Properties predicted by machine learning for known or invented materials (not calculations).

Compound & Symmetry & Case & Method & Remark & Result \\
\hline
melt-quenched amorphous Sb-Se-La-Na (22 at.% Se, 18 at.% La and 17 at.% Na, balance Sb) & - & - & ML-r²SCAN with HSE06's shift & a learned potential made the glass; this method failed a lab check & estimated optical band gap E$_g$ from the Tauc plot 1.1 eV \\
cubic strontium oxide (100) contacted by tetragonal tantalum dioxide (100) & - & - & ML-r²SCAN+rVV10 with HSE06 band edges & this method failed a lab check & barrier height Φ$_{Bn}$ 3.7 eV \\
Fd-3m LaNi2(111) on Pnma CuSbS2(001) & - & - & ML-r²SCAN+rVV10 & this method failed a lab check & separation work 2.8 J/m^2 \\
orthorhombic Rb$_2$Si$_3$Ge$_3$As$_6$ & No. 62 & - & ML-r²SCAN+rVV10 & - & isotopically pure average lattice thermal conductivity at room temperature (r2SCAN, BTE) 1.6 W/m·K \\
cubic boron monoarsenide (BAs) & No. 216 & rhodium-for-arsenic substitution, optimal growth conditions for forming the defect & ML-r²SCAN with HSE06 band edges & further charges may be stable & E$_{form}$ (E$_F$ at midgap) 3.3 eV \\
Ag3SnNb4 & Pm-3m & (211) surface & ML-r²SCAN+rVV10 & - & surface energy per unit area 1.8 J/m^2 \\
orthorhombic Na$_2$AlRhTi$_2$O$_8$(120) surface & No. 19 & - & an ML model of the study of adsorption in HSE06 (starting from r²SCAN's structures) & - & E$_{ads}$(S) from HSE06 -0.8 eV \\
hexagonal Ru$_5$Pb$_3$P & No. 193 & - & ML-r2SCAN & - & B$_0$ 163 GPa \\
orthorhombic SrV$_3$NSe$_4$ & No. 51 & - & ML-r2SCAN & without LO-TO splitting & maximum zone-center phonon frequency (no LO-TO splitting) 669 cm^-1 \\
face-centered cubic platinum & - & dilute Zn impurity & ML-r2SCAN & - & solution enthalpy referenced to the pure solute element -1.6 eV \\
bismuth scandate/CaHf$_x$Sn$_{1-x}$O$_3$ (x = 0.25) heterojunction, pseudomorphic on SrZr$_{0.75}$Hf$_{0.25}$O$_3$(001) & - & - & an ML model of a dielectric-dependent hybrid+SOC & this method failed a lab check & valence-band edge of BiScO$_3$ above that of CaHf$_{0.25}$Sn$_{0.75}$O$_3$ 1.3 eV \\
trigonal Ba$_7$SnTa$_{32}$O$_{88}$ & No. 149 & - & ML-r2SCAN & - & ΔH$_f$ -3.2 eV atom⁻¹ \\